Neural-network predictions for materials that may not exist (not first-principles results).

We ran ML-r2SCAN+rVV10 on a (101) slab of Ag<sub>5</sub>Rh<sub>4</sub>P<sub>4</sub>S<sub>5</sub> (I4/mmm, No. 139) and found that its workfunction is 5.11 eV.